# Properties predicted by machine learning for known or invented materials (not simulated directly)

## Sr2TmNbO6 (100) surface (P21/c), from the bulk band edges
ML-r2SCAN results
remark: 4f levels left out
IP: 6.33 eV

## SrB5C2N3 (010) surface (Cmcm), from the bulk band edges
ML-r2SCAN results
IP: 1.98 eV